ML-r2SCAN meta-GGA gives Pd3Nb on amorphous SiO2 (remark: a learned potential made the glass) a unrelaxed work of separation of 0.5 J/m².